Rh3Ta on amorphous HfO2
functional: ML-r2SCAN meta-GGA
remark: a learned potential made the glass; this method failed a lab check
effective metal work function: 4.36 eV